Rough figures, taken from calculations and perturbed at random

According to approximate HSE06, Zr on Hf's site next to a vacancy of Hf in monoclinic HfO2 in P21/c (remark: the host may rearrange around Zr_Hf–v_Hf(+1); a lower state of Zr_Hf–v_Hf(+1) may be missing; the host may rearrange around Zr_Hf–v_Hf(0)) has a (+/0) donor level above the valence band of 1.23 eV.